Within ML-r2SCAN meta-GGA, Sc2Mo3N6 (P63/mcm) is found to have a max. polar LO freq. of 741 1/cm.
Cs3MnCr2H4F8 (P-1, #2) was studied in ML-r2SCAN+U and HSE06, where its max. polar LO freq. equals 1824 1/cm.
Within ML-r2SCAN meta-GGA, calcium erbium sulfide (Pnma, #62) is found to have a max. polar LO freq. of 349 1/cm.
Within ML-r2SCAN and HSE06, CuAl4O7 (Cmcm, #63) is found to have a max. polar LO freq. of 972 1/cm.
Within ML-r2SCAN and r2SCAN+rVV10, NaSn(HPO4)F (Pnma) is found to have a max. polar LO freq. of 3294 1/cm.
Within ML-r2SCAN meta-GGA, Li4SnSe4 (Pnma, #62) is found to have a max. polar LO freq. of 383 1/cm.
Bi3AlAs4 (P-43m) was studied in ML-r2SCAN+rVV10 and r2SCAN, where its max. polar LO freq. equals 330 1/cm.
ilmenite-type MgMnO3 was studied in ML-PBEsol+U, where its max. polar LO freq. equals 728 1/cm.
Ba2Sr4W3O15 (I-4, #82) was studied in ML-r2SCAN meta-GGA, where its max. polar LO freq. equals 855 1/cm.
PbCr(BiO4)2 (P1) was studied in ML-r2SCAN+U and HSE06, where its max. polar LO freq. equals 918 1/cm.
P2PoO6F2 (P-3, #147) was studied in ML-r2SCAN+rVV10 and r2SCAN, where its max. polar LO freq. equals 1248 1/cm.
Within ML-PBEsol+U, RaMnAsF (P4/nmm, #129) is found to have a max. polar LO freq. of 313 1/cm.